# ML estimates for real and hypothetical materials (not first-principles results)

Mg$_{14}$CaNiO$_{16}$ [P4/mmm, no. 123]
functional: ML-r2SCAN+U
remark: without LO-TO splitting
ω$_{max}$(Γ): 632 cm^-1

(001)-oriented La$_4$CuAl$_3$O$_{12}$ surface [C2/c, no. 15], from the bulk band edges
functional: ML-HSE
ionization potential (IP): 7.03 eV

(10$\bar{1}$1)-oriented La$_3$MgIn$_2$ surface [P$\bar{3}$m1, no. 164]
functional: ML-r²SCAN
work function: 3.02 eV

amorphous S71La20Ti9 oxide
functional: an ML model of a learned potential
dens.: 3.52 g/cm^3

Ca$_2$NiTe$_4$O$_{10}$Cl$_2$ [P$\bar{1}$, no. 2]
functional: ML-HSE
ε$_∞$: 3.74

Sr2InTiS5 [Cmc21]
functional: ML-r2SCANh
E$_{form}$: -1.79 eV/atom

U$_{38}$Ga$_{17}$Si$_{20}$As$_5$Te$_{20}$ glass (at.%)
functional: ML-HSE
remark: a learned potential made the glass
estimated band gap E$_g$ excluding band-tail states: 2.36 eV

NH4LuP2O7 [#14]
functional: ML-r²SCAN
G: 31.4 GPa

Ca$_5$Sb$_2$As$_2$ [Cmce, no. 64], vacancy on the As sublattice
functional: ML-HSE
remark: further charges may be stable
E(+/0) - E$_{VBM}$: 0.75 eV

AuAlSe$_2$ [C2, no. 5]
functional: ML-r²SCAN
hole effective mass: 0.63 mₑ

(0001)-oriented Ba$_3$MgAs$_2$O$_9$ surface [P6$_3$/mmc, no. 194], from the bulk band edges
functional: ML-HSE
ionization potential (IP): 5.26 eV

LaPt$_2$Ge$_2$ [I4/mmm, no. 139], neutral vacancy on the La sublattice, La-rich
functional: ML-r²SCAN
E$_f$: 4.52 eV